Ca3Rh2 (R-3), (0001) surface by ML-r²SCAN -> surface energy γ 0.67 J m-2
SmNi2Ge2 (I4/mmm), (101) facet by ML-r²SCAN -> surface energy γ 1.55 J m-2
Ca3N2 (P-3m1), (10-14) surface by ML-r²SCAN -> surface energy γ 0.72 J m-2
BaSc2S4 (Pnma), (101) surface by ML-r2SCAN+rVV10 -> surface energy γ 0.91 J m-2
Zr5IrTe3 (C2/m), (100) facet by ML-r²SCAN -> surface energy γ 0.54 J m-2
SrAg2Ca2 (I4/mmm), (112) facet by ML-r²SCAN -> surface energy γ 0.58 J m-2
NaNd2TaO6 (P21/c), (11-3) facet by ML-r²SCAN -> surface energy γ 1.13 J m-2
Zn5Ge2Si3N10 (I-4), (100) facet by ML-r2SCAN+rVV10 -> surface energy γ 2.82 J m-2
CeZn6Si4 (R-3m), (10-14) facet by ML-r²SCAN -> surface energy γ 0.71 J m-2
AgCu7In8S16 (I-4), (100) surface by ML-r²SCAN -> surface energy γ 0.64 J m-2
HfPd2 (Pa-3), (100) surface by ML-r²SCAN -> surface energy γ 1.80 J m-2
Li3SrCuTe3 (P21/m), (10-2) facet by ML-r2SCAN+rVV10 -> surface energy γ 0.41 J m-2